Estimated by a model fitted to DFT

[ML-predicted r2SCAN+rVV10] P6_3/mmc Ta4AlC3 (0001) deposited on Pm-3m TaIr3 (111): ideal work of separation (W_sep) = 5.69 J/m^2
[ML-predicted r2SCAN+rVV10] Pm-3n Mo3Ga (110) deposited on C2/m Pt3Si (11-1): ideal work of separation (W_sep) = 4.74 J/m^2
[ML-predicted r2SCAN+rVV10] I4_1/amd tungsten monoboride (001) deposited on Fddd RuAl2 (111) (remark: this method failed a lab check: work of separation): ideal work of separation (W_sep) = 3.08 J/m^2
[ML-predicted r2SCAN+rVV10] I4/mmm NbGa3 (001) deposited on Im-3m iron (110): ideal work of separation (W_sep) = 3.77 J/m^2
[ML-predicted r2SCAN+rVV10] Fm-3m Co2MnSn (110) deposited on Pm-3m cobalt aluminide (110): ideal work of separation (W_sep) = 3.91 J/m^2
[ML-predicted r2SCAN+rVV10] strontium (001)–scheelite-structured strontium molybdate (001) interface (remark: this method failed a lab check: a work of adhesion's change between two substrates): separation work = 0.81 J/m^2
[ML-predicted r2SCAN+rVV10] Cd(0001) on HfN(110) (rock salt structure) (remark: this method has passed no lab check, and failed one on pairs that react): separation work = 2.12 J/m^2
[ML-predicted r2SCAN+rVV10] P6_3/mmc copper(II) sulfide (0001) deposited on I4/mmm TaNi2 (001): ideal work of separation (W_sep) = 3.04 J/m^2
[ML-predicted r2SCAN+rVV10] P-6m2 molybdenum phosphide (10-10) deposited on P6/mmm magnesium diboride (10-11): ideal work of separation (W_sep) = 2.23 J/m^2
[ML-predicted r2SCAN+rVV10] Pm-3m TaIr3(111) on Pm-3m HfIr3(111): ideal work of separation (W_sep) = 6.52 J/m^2
[ML-predicted r2SCAN+rVV10] P-6m2 tantalum nitride (10-11) deposited on Ibam silicon diselenide (100) (remark: this method failed a lab check: work of separation): ideal work of separation (W_sep) = 2.25 J/m^2
[ML-predicted r2SCAN+rVV10] P-6m2 tungsten mononitride (10-12) deposited on Fm-3m indium monotelluride (110): ideal work of separation (W_sep) = 2.29 J/m^2
[ML-predicted r2SCAN+rVV10] Fm-3m scandium monoselenide (100) deposited on Cmce Bi2TeO6 (010) (remark: this method failed a lab check: work of separation): ideal work of separation (W_sep) = 3.18 J/m^2
[ML-predicted r2SCAN+rVV10] Pmmn Cu3Al (021) deposited on P6/mmm YCo5 (0001): ideal work of separation (W_sep) = 3.84 J/m^2
[ML-predicted r2SCAN+rVV10] P63/mmc Nb2GaC(0001) on R-3m B13C2(0001): ideal work of separation (W_sep) = 5.03 J/m^2
[ML-predicted r2SCAN+rVV10] P63/mmc AuSn(10-11) on Pm-3m FeNi3(110): ideal work of separation (W_sep) = 3.09 J/m^2
[ML-predicted r2SCAN+rVV10] Im-3m K(111) on Fd-3m LiZn(111): ideal work of separation (W_sep) = 0.5 J/m^2
[ML-predicted r2SCAN+rVV10] Fd-3m dititanium carbide (110) deposited on R-3m boron subphosphide (10-11) (remark: this method failed a lab check: work of separation): ideal work of separation (W_sep) = 4.34 J/m^2
[ML-predicted r2SCAN+rVV10] Pnma FeB(210) on Pm-3m FeNi3(100): ideal work of separation (W_sep) = 4.51 J/m^2
[ML-predicted r2SCAN+rVV10] I-42d ZnCN2(100) on C2/m Al2O3(100): ideal work of separation (W_sep) = 0.56 J/m^2
[ML-predicted r2SCAN+rVV10] Cmcm niobium monoboride (111) deposited on P4/mmm CuAu (101): ideal work of separation (W_sep) = 3.18 J/m^2
[ML-predicted r2SCAN+rVV10] Imma barium metaplumbate (110) deposited on R3m zirconium dichloride (0001): ideal work of separation (W_sep) = 0.25 J/m^2
[ML-predicted r2SCAN+rVV10] Fm-3m Ir(100) on Fd-3m LaNi2(100): ideal work of separation (W_sep) = 4.5 J/m^2
[ML-predicted r2SCAN+rVV10] Fm-3m protactinium nitride (111) deposited on R-3m PtTe (0001): ideal work of separation (W_sep) = 2.22 J/m^2
[ML-predicted r2SCAN+rVV10] Fm-3m lanthanum (111) deposited on P6_3/mmc niobium diselenide (0001): ideal work of separation (W_sep) = 2.37 J/m^2
[ML-predicted r2SCAN+rVV10] P6_3mc cadmium sulfide (11-20) deposited on Pca2_1 hafnium oxide (110): ideal work of separation (W_sep) = 0.77 J/m^2
[ML-predicted r2SCAN+rVV10] P6/mmm LaCu2(10-11) on R-3m RbSmSe2(0001) (remark: this method failed a lab check: work of separation): ideal work of separation (W_sep) = 0.41 J/m^2
[ML-predicted r2SCAN+rVV10] Pnnm platinum dioxide (010) deposited on Pnma strontium stannate (001): ideal work of separation (W_sep) = 3.02 J/m^2
[ML-predicted r2SCAN+rVV10] Cmcm NiB(110) on P6/mmm FeSn(10-10): ideal work of separation (W_sep) = 2.34 J/m^2
[ML-predicted r2SCAN+rVV10] I4_1/amd tungsten monoboride (001) deposited on Fd-3m LiGa (111): ideal work of separation (W_sep) = 1.69 J/m^2
[ML-predicted r2SCAN+rVV10] Pm-3m FeCo (110) deposited on C2/c bismuth dioxide (100) (remark: this method failed a lab check: work of separation): ideal work of separation (W_sep) = 1.44 J/m^2
[ML-predicted r2SCAN+rVV10] I4/mmm Y2BiO2 (101) deposited on P4/mmm titanium aluminide (110): ideal work of separation (W_sep) = 1.47 J/m^2